* PbLa2Br2 in P-3m1: ML-HSE predicted energy gap 0.45 eV
* TcCaF6 in P312, No. 149: ML-HSE predicted energy gap 4.48 eV
* Fr4TiZn2As4Pd2O20 in P1, No. 1: ML-HSE predicted energy gap 3.44 eV
* SrYF5 in P4/mmm, No. 123: ML-HSE predicted energy gap 9.11 eV
* Sr3CaO4 in Pm-3m, No. 221: ML-GW (G₀W₀@r2SCAN) predicted energy gap 5.66 eV
* Ba6Sc2O11 in I-4: ML-HSE predicted energy gap 3.88 eV
* Ba6YAc(BO3)6 in R-3, No. 148: ML-PBE0 predicted energy gap 6.89 eV
* Zn2BiBTeMoO11 in P-1, No. 2: ML-DD-r2SCANH with spin-orbit coupling predicted energy gap 4.73 eV
* Rb2Ge2O5 in P63/mmc: ML-HSE predicted energy gap 4.55 eV
* BaSrLu4Sn2O12 in P-1, No. 2: an ML model of an optimally tuned hybrid with spin-orbit coupling predicted energy gap 5.84 eV
* V2WBr12 in C2/m: ML-HSE predicted energy gap 1.27 eV
* HgSe2 in Pbca, No. 61: ML-HSEsol predicted energy gap 1.02 eV
* La6CdSe8 in Fm-3m, No. 225: ML-HSE predicted energy gap 0.00 eV
* V3H7N11O2 in Cc, No. 9: ML-HSE predicted energy gap 2.45 eV
* CuMg2GaSe4 in Pmn21, No. 31: ML-HSE predicted energy gap 2.28 eV
* Na2LiUSe4 in Fmmm, No. 69: ML-HSEsol predicted energy gap 1.71 eV